Surrogate-model predictions

When the Cd (0001)/ZnGa2O4 (001) interface is calculated with surrogate r²SCAN+rVV10 (remark: this method failed a lab check: a work of adhesion's change between two substrates), the work of separation is 0.86 J m⁻².
We ran surrogate r²SCAN+rVV10 on C2/m Nb6C5(11-1) on Fm-3m Ir(100) and found that its work of separation is 4.51 J m⁻².
We ran surrogate r²SCAN+rVV10 on Ag3Sn (001)/Rb2HgO2 (110) (remark: this method failed a lab check: work of separation) and found that its work of separation is 0.62 J m⁻².
When Al (100)/Y5Si3 (10-10) is calculated with surrogate r²SCAN+rVV10, the work of separation is 2.28 J m⁻².
We ran surrogate r²SCAN+rVV10 on Pm-3m LaMg(111) on R-3m Ba3V2O8(0001) (remark: this method failed a lab check: work of separation) and found that its work of separation is 1.34 J m⁻².
When P63/mcm Hf5Ge3(10-11) on Pnnm Pd2B(110) is calculated with surrogate r²SCAN+rVV10, the work of separation is 3.68 J m⁻².
We ran surrogate r²SCAN+rVV10 on Ti2C (110)/Sr2In2O5 (100) (remark: this method failed a lab check: work of separation) and found that its work of separation is 5.73 J m⁻².
We ran surrogate r²SCAN+rVV10 on PtIn2 (110)/In (101) and found that its work of separation is 1.44 J m⁻².
We ran surrogate r²SCAN+rVV10 on monoclinic MoO2 (010)/Ba3P2O8 (0001) (remark: this method failed a lab check: work of separation) and found that its work of separation is 0.66 J m⁻².
When Pr2O2S (0001)/ZnSe (111)B is calculated with surrogate r²SCAN+rVV10, the work of separation is 0.9 J m⁻².
We ran surrogate r²SCAN+rVV10 on hexagonal Co (10-10)/YGe3 (010) and found that its work of separation is 3.57 J m⁻².
When RbLaO2 (0001)/Sr3GaN3 (0001) is calculated with surrogate r²SCAN+rVV10, the work of separation is 0.26 J m⁻².
We ran surrogate r²SCAN+rVV10 on the Cd (0001)/MoB2 (10−14) interface (remark: this method has passed no lab check, and failed one on pairs that react) and found that its work of separation is 1.75 J m⁻².
When P63/mmc PtSb(10-10) on R-3m Y2C(0001) is calculated with surrogate r²SCAN+rVV10, the work of separation is 2.3 J m⁻².
When Sr (0001)/CaZn2As2 (0001) is calculated with surrogate r²SCAN+rVV10 (remark: this method failed a lab check: work of separation), the work of separation is 1.55 J m⁻².
When P63/mmc AlTi4N3(0001) on Imm2 Cu2GeTe3(101) is calculated with surrogate r²SCAN+rVV10, the work of separation is 3.06 J m⁻².
When Rb3AuO (110)/AgSbF6 (110) is calculated with surrogate r²SCAN+rVV10, the work of separation is 1.08 J m⁻².
We ran surrogate r²SCAN+rVV10 on Ti5Si4 (100)/ZnTe (110) (remark: this method failed a lab check: work of separation) and found that its work of separation is 1.57 J m⁻².
When Ag (100)/LaRu2 (111) is calculated with surrogate r²SCAN+rVV10, the work of separation is 1.94 J m⁻².
We ran surrogate r²SCAN+rVV10 on InTe (110)/FeNi3 (110) and found that its work of separation is 2.48 J m⁻².
We ran surrogate r²SCAN+rVV10 on Pnma ZrPtGe(100) on I41/a BaMoO4(101) (remark: this method failed a lab check: work of separation) and found that its work of separation is 1.77 J m⁻².
When TaNi2 (001)/Ta2Te3 (20-1) is calculated with surrogate r²SCAN+rVV10, the work of separation is 1.5 J m⁻².
We ran surrogate r²SCAN+rVV10 on Pmmn Ag3Sn(100) on Fm-3m LaMg3(111) and found that its work of separation is 1.94 J m⁻².
We ran surrogate r²SCAN+rVV10 on W(110) on Nb2C(01−12) (anti-CdI2 structure) (remark: this method has passed no lab check, and failed one on pairs that react) and found that its work of separation is 4.2 J m⁻².
We ran surrogate r²SCAN+rVV10 on Y2BiO2 (001)/InGaP2 (100) [zincblende (110)] (remark: this method failed a lab check: work of separation) and found that its work of separation is 1.96 J m⁻².
We ran surrogate r²SCAN+rVV10 on Ti5Si4 (101)/HgCdTe2 (100) [zincblende (110)] (remark: this method failed a lab check: work of separation) and found that its work of separation is 1.85 J m⁻².
We ran surrogate r²SCAN+rVV10 on F-43m CuCl(100) on P43212 SiO2(001) and found that its work of separation is 1.98 J m⁻².
We ran surrogate r²SCAN+rVV10 on VTc (100)/SiSe2 (010) (remark: this method failed a lab check: work of separation) and found that its work of separation is 2.41 J m⁻².
We ran surrogate r²SCAN+rVV10 on Nb (110)/PrPt2 (111) and found that its work of separation is 3.45 J m⁻².
We ran surrogate r²SCAN+rVV10 on Nb2C (100)/MoSe2 (0001) (remark: this method failed a lab check: work of separation) and found that its work of separation is 1.47 J m⁻².
We ran surrogate r²SCAN+rVV10 on TiSe (10-10)/LiOH (001) (remark: this method failed a lab check: work of separation) and found that its work of separation is 0.2 J m⁻².
We ran surrogate r²SCAN+rVV10 on P6/mmm NdGa2(10-12) on Fdd2 Ba3P4(100) (remark: this method failed a lab check: work of separation) and found that its work of separation is 1.56 J m⁻².